Ir3NiV2 [Cmmm]
functional: ML-r2SCAN
product of electrical resistivity ρ and carrier mean free path λ: 11 ×10⁻¹⁶ Ω m²

MgS2O3 [P1], at 300 K
functional: ML-r2SCAN+rVV10
median speed of heat-carrying phonons: 3.1 km/s

AlPt3Ge2 [Ibam]
functional: ML-r2SCAN
hyperbolic window width: 0.00 eV

IrNi3Pt16Y4 [P31m]
functional: ML-r2SCAN
optical dielectric constant (real part, 633 nm): -7

IrNb4 [I4/m]
functional: ML-r2SCAN
resistivity × MFP, worst axis: 12 ×10⁻¹⁶ Ω m²

AlInO6Zn3 [R3m]
functional: ML-r2SCAN
B: 172 GPa

CoCr4Ir3 [I4/mmm]
functional: ML-r2SCAN
average imaginary part of the interband relative permittivity (800–2500 nm): 52

TaNbRuRh [I-4m2]
functional: ML-r2SCAN
12 component of the elastic stiffness tensor in Voigt notation: 222 GPa

Zr3Rh4Al12 [P63/mmc]
functional: ML-r2SCAN
resistivity × MFP, worst axis: 84 ×10⁻¹⁶ Ω m²

NO3Sr2Ta [Cmcm]
functional: ML-r2SCAN
E(VB) − E(VB−1): 0.87 eV

Hf5Mn2Ni3O10 [P-1]
functional: ML-r2SCAN+U
separation of the two highest valence bands in the VBM spin channel: 0.10 eV

NO10Rb7Si2 [R3]
functional: ML-r2SCAN
volume per atom: 19 Å3/atom

Cr2N3O7Sc3Si2 [P-1]
functional: ML-r2SCAN shifted to the HSE06 gap
Abbe's number: 22

Bi2LiO5Rb3 [Aea2]
functional: ML-r2SCAN shifted to the HSE06 gap
Abbe's number: 18

Al2Ba3NiRh3Sr4Zn3 [P4mm]
functional: ML-r2SCAN
reflectivity (633 nm): 50 %

Cl6H2Pu [P42/mnm]
functional: ML-r2SCAN
electron mass m* in the basal (ab) plane: 26 m₀